About these data: all values are estimated by a machine-learned model of the named method and are neither calculated nor measured. Some random noise has been added.

Modelling Nb(110) deposited over C at a coverage of 2/3 ML on TiAl-ended antiperovskite-type Ti3AlC(111) (remark: not checked against measurements) with surrogate r2SCAN, one finds that the film-substrate work of separation (including relaxation, with the impurity remaining on the surface where it is more stable) is 4.67 J/m2.
We consider the 1NN complex of W at a site normally held by Ga with one Sb atom in place of a host P atom in zinc-blende GaP (remark: all defects neutral), for which the surrogate HSE06 pairwise binding energy is about 0.34 eV.
For the S_i defect at the interface of Sr on Si(001) (remark: an idealized interface), the interfacial segregation energy expected from surrogate r2SCAN is about -6.4 eV.
This section concerns the 1NN complex of a single Hf interstitial with the S-on-Ge substitution in germanium, whose neutral complex binding energy in surrogate HSE06 is 1.9 eV.
For a system consisting of Ag(001) deposited over 7.2 atoms of B per square nanometre on Ta-ended 211 MAX-type Ta2AlC(0001) (remark: this method has passed no lab check, and failed one on pairs that react), the surrogate r2SCAN+rVV10 work of separation is 2.7 J/m².
Going by surrogate r2SCAN+rVV10, the interfacial work of separation (both surfaces relaxed, impurity retained by the one that binds it more strongly) for the Ru(0001)/Sr-ended SrSnO3(010) (orthorhombic perovskite structure) junction incorporating a sheet density of 1.0e15 H atoms per cm² (remark: this method failed a lab check: a work of adhesion's change between two substrates) should be 0.90 J/m2.
The entry for the Pt_i defect attached to a monovacancy with one Sb substituted in its first shell in Ge records the surrogate HSE06 neutral-interstitial binding energy as about 3.31 eV.
The predicted relaxed work of separation (impurity left on the energetically preferred surface) for an interface holding B at 0.62 monolayer coverage between Ir(111) and Pd2Si(11-21) (Fe2P structure) (remark: not checked against measurements), using surrogate r2SCAN, is about 2.6 J/m2.
